Estimates, from a fitted model

For each compound: ML-estimated shear modulus [GPa]; ML-estimated mean atomic volume [Å³]
IMo₂ 26.2, 21
C₀.₉₉₇₅Ga₀.₀₀₂₅ 525, 5.7
Mo₅Si₀.₉Tb₀.₁B₂ 144, 12.7
SnP₂ 34.2, 21
YRhNi 54, 16.5
Hf₃GeC₂ 125, 14.5
Nb2C 111, 13.9
Ca5N3 34.4, 19.6
YFe₀.₄₂Cr₀.₅₈O₃ 89, 11.2
TmBr3 8.9, 34
CaTeH4O6 28.2, 10.0
Co₃O 61, 10.5
Ti3AlO 75, 13.8
hexagonal Co₀.₁Fe₀.₉I₃O₉ (P6₃) 22.3, 14.7
Rb2Li2V2O7 15.7, 15.8
NbGa₂TaO₈ 82, 11.2
Co₃Ni₃O 66, 10.9
Ho2Mn3Cu9P7 56, 14.3
Cs₀.₀₂Rb₀.₉₈CoF₃ 37.5, 14.3
Al0.8Ni6.32Cu0.528V0.352 (Pm-3m) 80, 11.2
Bi0.9Sb1.1S3 17.9, 25
tetragonal Ba₁₃Sn₈Ge₆As₂₂ (I-42m) 22.1, 30
Cu₀.₀₁Ni₀.₉₉ 82, 10.9
Ga₃Te₃As₅ 26.3, 26
monoclinic CsV₃WO₁₁ (P2₁/c) 26.8, 15.0
PrInP₂ 38.2, 24
BaP₂Cu₃(HS₅)₂ 17.2, 20
DyFe₄B 75, 13.0
Y₄Sn₃ 36.7, 28
Ti3LaON 81, 14.8
Li₆Zn₂Ge₄Ru₆O₂₅ 53, 10.6
ZrSb 54, 24